Machine-learning estimates, not calculations

film of vacancy-ordered double perovskite Cs₂ZrCl₆(110) on orthorhombic Ag₂O₃(010) by ML-estimated r2SCAN+rVV10 => W_sep 0.6 J m-2
Pm-3n Cr3Si(111) on P63/mmc Ti2GaC(0001) by ML-estimated r2SCAN+rVV10 => W_sep 5.1 J m-2
La(111) on Al-ended V2AlC(0001) (211 MAX structure) by ML-estimated r2SCAN+rVV10 (remark: this method has passed no lab check, and failed one on pairs that react) => W_sep 2.4 J m-2
Pm-3m MgAu(111) on P63/mmc MnTe(0001) by ML-estimated r2SCAN+rVV10 (remark: this method failed a lab check: work of separation) => W_sep 1 J m-2
film of monoclinic Sr₂Ru₃O₁₀(10-1) on GdFeO3-type SrRuO₃(010) by ML-estimated r2SCAN+rVV10 => W_sep 1.8 J m-2
film of δ-TaNi₃(001) on cubic SrPd₂(111) by ML-estimated r2SCAN+rVV10 => W_sep 2.5 J m-2
film of cubic CsHgF₃(100) on hexagonal BeO(11-20) by ML-estimated r2SCAN+rVV10 => W_sep 1.5 J m-2
film of cubic ThN(111) on cubic Nb₃Sn(111) by ML-estimated r2SCAN+rVV10 => W_sep 3 J m-2